Calculated results with some random noise added

According to approximate DFT (r2SCAN), interstitial La (La(i)) diffusion in monoclinic zirconium dioxide [P21/c] (triply positive) has a migration barrier (along [1 -1 0]) of 2.05 eV.